Approximate values from a learned model for possibly hypothetical materials

cubic ScS(100)/cubic CdS(100) interface, fit 2 by ML-r2SCAN+rVV10 (remark: this method failed a lab check) -> work of separation 0.89 J/m²